Estimated by a model fitted to DFT

{"compound": "wurtzite AlN", "system": "Ag_{i} migration, q = 0", "method": "ML-r2SCAN", "migration barrier [eV]": 0.63}
{"compound": "BAs", "space_group": "F-43m", "system": "Ba migration by the vacancy mechanism, zinc-blende, on B's site, paired with a vacancy of B, charge +2", "method": "ML-predicted HSE06", "migration barrier [eV]": 3.95}
{"compound": "corundum Al2O3", "system": "Sb_{i} migration, q = +3", "method": "ML-HSE06", "migration barrier [eV]": 2.98}
{"compound": "zincblende GaP", "system": "Mn_{i} migration, q = 0", "method": "surrogate r2SCAN", "migration barrier [eV]": 0.56}
{"compound": "hexagonal BN", "system": "Ru_{i} migration, q = +1", "method": "ML-estimated r2SCAN", "migration barrier [eV]": 0.51}
{"compound": "GaAs", "space_group": "F-43m", "system": "Re migration by the vacancy mechanism, zinc-blende, on Ga's site, paired with a vacancy of Ga, charge +1", "method": "ML-r2SCAN", "migration barrier [eV]": 2.44}
{"compound": "hexagonal La2O3", "system": "Re_{i} migration, q = +3", "method": "ML-estimated HSE06", "migration barrier [eV]": 1.79}
{"compound": "bixbyite Sc2O3", "system": "Ge_{i} migration, q = 0", "method": "ML-estimated r2SCAN", "migration barrier [eV]": 1.02}
{"compound": "tetragonal SnO", "system": "migration of the S_{O}–v_{O} pair, q = +2", "method": "estimated r2SCAN", "migration barrier [eV]": 1.49}
{"compound": "4H-SiC", "system": "O_{i} migration, q = +2", "method": "surrogate r2SCAN", "migration barrier [eV]": 2.87}
{"compound": "fluorite-type CaF2", "system": "migration of the I_{F}–v_{F} pair, q = -1", "method": "ML-r2SCAN", "migration barrier [eV]": 2.9}
{"compound": "zincblende ZnSe", "system": "migration of the W_{Zn}–v_{Zn} pair, q = 0", "method": "ML-HSE06", "migration barrier [eV]": 2.05}
{"compound": "rocksalt MgO", "system": "migration of the Cl_{O}–v_{O} pair, q = +1", "method": "ML-estimated r2SCAN", "migration barrier [eV]": 4.81}
{"compound": "fcc Ir", "system": "migration of the Au_{Ir}–v_{Ir} pair", "method": "ML-predicted r2SCAN", "migration barrier [eV]": 2.45}
{"compound": "zincblende GaSb", "system": "migration of the Sr_{Ga}–v_{Ga} pair, q = +2", "method": "ML-estimated r2SCAN", "migration barrier [eV]": 1.98}
{"compound": "zincblende CdTe", "system": "migration of the S_{Te}–v_{Te} pair, q = +2", "method": "ML-r2SCAN", "migration barrier [eV]": 1.16}
{"compound": "WS2", "space_group": "P63/mmc", "system": "F migration by the interstitial mechanism, bulk 2H, charge +1", "method": "ML-r2SCAN", "migration barrier [eV]": 1.26}
{"compound": "diamond-cubic Ge", "system": "Te_{i} migration, q = 0", "method": "ML-estimated r2SCAN", "migration barrier [eV]": 1.3}
{"compound": "Co", "space_group": "P63/mmc", "system": "Li migration by the vacancy mechanism, hcp, on Co's site, paired with a vacancy of Co", "method": "estimated r2SCAN", "migration barrier [eV]": 0.84}
{"compound": "wurtzite ZnO", "system": "Zr_{i} migration, q = +2", "method": "ML-r2SCAN", "migration barrier [eV]": 1.14}
{"compound": "polar orthorhombic HfO2", "system": "N_{i} migration, q = -3", "method": "estimated HSE06", "migration barrier [eV]": 1.3}
{"compound": "rocksalt TiC", "system": "migration of the Se_{Ti}–v_{Ti} pair", "method": "ML-r2SCAN", "migration barrier [eV]": 5.34}
{"compound": "In2O3", "space_group": "Ia-3", "system": "Nb migration by the interstitial mechanism, bixbyite, charge +4", "method": "estimated HSE06", "migration barrier [eV]": 1.64}
{"compound": "fcc Rh", "system": "F_{i} migration", "method": "ML-estimated r2SCAN", "migration barrier [eV]": 0.64}
{"compound": "β-Ga2O3", "system": "He_{i} migration, q = +2", "method": "ML-estimated r2SCAN", "migration barrier [eV]": 0.86}
{"compound": "rutile TiO2", "system": "Au_{i} migration, q = -1", "method": "estimated HSE06", "migration barrier [eV]": 1.15}
{"compound": "CoSi2", "space_group": "Fm-3m", "system": "Cr migration by the vacancy mechanism, fluorite-type, on Si's site, paired with a vacancy of Si", "method": "estimated r2SCAN", "migration barrier [eV]": 1.87}
{"compound": "diamond-cubic C", "system": "Cr_{i} migration, q = +1", "method": "ML-r2SCAN", "migration barrier [eV]": 2.16}
{"compound": "GeO2", "space_group": "P3121", "system": "Se migration by the interstitial mechanism, α-quartz, charge +4", "method": "ML-predicted r2SCAN", "migration barrier [eV]": 1.32}
{"compound": "tetragonal ZrO2", "system": "migration of the Mg_{Zr}–v_{Zr} pair, q = -6", "method": "ML-estimated HSE06", "migration barrier [eV]": 2.65}
{"compound": "α-quartz SiO2", "system": "N_{i} migration, q = +3", "method": "ML-predicted r2SCAN", "migration barrier [eV]": 1.44}
{"compound": "orthorhombic YF3", "system": "Ta_{i} migration, q = +5", "method": "surrogate r2SCAN", "migration barrier [eV]": 2.72}